Calculated results with some random noise added

alpha-gallium(III) nitride, arsenic–arsenic complex (As(N)–As(N)) by approximate hybrid DFT (HSE06) => binding energy (positive if they attract) (between neutral defects) 0.15 eV
ferroelectric orthorhombic hafnia, oxygen–hafnium divacancy (V(O)–V(Hf)) by approximate hybrid DFT (HSE06) (remark: the host may rearrange around v_Hf–v_O(+1); the host may rearrange around v_Hf–v_O(0)) => transition level above valence band (+1/0) 0.93 eV